Estimates for ideal, clean interfaces

At the ML-predicted r2SCAN+rVV10 level, Nb(100) grown on YB₄(001) shows a work of separation of 5.99 J/m².
At the ML-predicted r2SCAN+rVV10 level, P63/mmc V2AlC(0001) on P-6m2 MoC(11-20) shows a work of separation of 5.88 J/m².
According to ML-predicted r2SCAN+rVV10, GaAs(111)B grown on MnTe(0001) has a work of separation of 0.77 J/m².
According to ML-predicted r2SCAN+rVV10, MgAg(110) grown on Sr₂Ge(100) (remark: this method failed a lab check: work of separation) has a work of separation of 0.97 J/m².
At the ML-predicted r2SCAN+rVV10 level, the fluorite-type CaF₂(111)/Sc(0001) interface (remark: this method failed a lab check: a work of adhesion's change between two substrates) shows a work of separation of 0.75 J/m².
At the ML-predicted r2SCAN+rVV10 level, Pnma Ca3SiO(110) on P-3m1 HfSe2(0001) shows a work of separation of 0.95 J/m².
According to ML-predicted r2SCAN+rVV10, AlAs(110) grown on trigonal Si₃N₄(101̄0) has a work of separation of 1.88 J/m².
According to ML-predicted r2SCAN+rVV10, Ti₃SiC₂(0001) grown on LaSb(100) has a work of separation of 2.27 J/m².